Estimated by a model fitted to DFT

Q: What does estimated r²SCAN+rVV10 give for Os(0001) on top of Li2O(110) (remark: this method failed a lab check: a work of adhesion's change between two substrates)?
A: The interfacial work of separation is 1.39 J/m2.

Q: What does estimated r²SCAN+rVV10 give for tetragonal TiAl3(001) deposited on trigonal Nd2O2Se(01-11) (remark: this method failed a lab check: work of separation)?
A: The interfacial work of separation is 1.58 J/m2.

Task: estimate the estimated r²SCAN+rVV10 result for Fm-3m Co2FeAl(100) on P4/nmm LaSF(001) (remark: this method failed a lab check: work of separation).
Answer: interfacial work of separation 2.64 J/m2

Task: estimate the estimated r²SCAN+rVV10 result for monoclinic ScNbO4(110) deposited on tetragonal PdS(101).
Answer: interfacial work of separation 0.91 J/m2

Q: What does estimated r²SCAN+rVV10 give for tetragonal CuBS2(101) deposited on cubic NdPdBi(110)?
A: The interfacial work of separation is 1.3 J/m2.

Task: estimate the estimated r²SCAN+rVV10 result for P63/mmc Ti3Al(0001) on Pm-3m Ni3Si(111).
Answer: interfacial work of separation 4.68 J/m2

Q: What does estimated r²SCAN+rVV10 give for hexagonal NbN(10-10) deposited on hexagonal InGaO3(0001) (remark: this method failed a lab check: work of separation)?
A: The interfacial work of separation is 0.97 J/m2.

Task: estimate the estimated r²SCAN+rVV10 result for Im-3m Nb(100) on P-62m Pd2Si(0001).
Answer: interfacial work of separation 4.24 J/m2

Task: estimate the estimated r²SCAN+rVV10 result for cubic Fe3Si(111) deposited on cubic Au(111).
Answer: interfacial work of separation 3.21 J/m2

Task: estimate the estimated r²SCAN+rVV10 result for rhombohedral Bi(0001) deposited on hexagonal NbN(10-10).
Answer: interfacial work of separation 0.55 J/m2

Task: estimate the estimated r²SCAN+rVV10 result for Fd-3m TiW(100) [bcc (100)] on Fm-3m NiSi2(111).
Answer: interfacial work of separation 4.24 J/m2

Q: What does estimated r²SCAN+rVV10 give for Pnnm CuSe2(010) on Fm-3m LiCl(100) (remark: this method failed a lab check: work of separation)?
A: The interfacial work of separation is 0.22 J/m2.

Q: What does estimated r²SCAN+rVV10 give for hexagonal LaCu2(0001) deposited on cubic TiW(111) [bcc (111)]?
A: The interfacial work of separation is 3.93 J/m2.

Task: estimate the estimated r²SCAN+rVV10 result for cubic AlAs(110) deposited on orthorhombic Nd2S3(101).
Answer: interfacial work of separation 0.62 J/m2